However they are worded, all statements below give machine-learned estimates of the named method's results, not calculations or measurements. Some random noise has been added.

The relaxed adhesion energy (work per area to split the interface, minimized over which surface keeps the impurity) obtained with surrogate r2SCAN for In(101) in contact with Sr-ended SrVO3(001) (cubic perovskite structure) across an interface containing 2.7e14 atoms/cm² of Mn (remark: not checked against measurements) is 0.59 J/m².
The surrogate r2SCAN data give the interfacial work of separation for Pb(001) bonded to TiO2-ended cubic perovskite-type SrTiO3(001) with B at an areal density of 13.2 nm^-2 in between (remark: not checked against measurements) as 1.3 J/m².
The surrogate HSE06 functional places the association energy (energy released on pairing, with all species neutral) for Ba occupying one Ge site in the first coordination shell of the Sc-on-Ge substitution in quartz-type GeO2 at 1.3 eV.
Applied to an extra W atom between lattice sites at the interface between TiIr (relaxed from COD 1523519) and Si(110) (remark: an idealized interface), surrogate r2SCAN gives the segregation energy (final minus initial energy as the dopant leaves the semiconductor interior for the best interface site) as -2.44 eV.
The surrogate r2SCAN value of the interfacial segregation energy (energy at the preferred interface site, taking the semiconductor interior as zero) for one O atom in an interstitial position at the interface of Si(001) with an overlayer of PdGa5 (remark: an idealized interface) is -0.68 eV.
Modelling an added Pd atom on top of the layer and the V_Se defect side by side in monolayer MoSe2 with surrogate HSE06, one finds that the pairing energy (isolated neutral defects minus neutral pair, positive if bound) is 2.8 eV.
Entry for an overlayer of Ni(111) on Y2SiO5(-111) (X2 oxyorthosilicate structure) with 2.6e14 atoms/cm² of Cl at the buried interface (remark: not checked against measurements): surrogate r2SCAN relaxed work of separation (cost per unit area of detaching the film, with the impurity on the more favourable face) = 0.91 J/m².
Applied to an interface between Ca5Ge3 and Si(001) containing the Sn-on-Si substitution (remark: an idealized interface), surrogate r2SCAN gives the solute segregation energy (energy with the dopant at its preferred interface site less that with it in the semiconductor) as -0.95 eV.
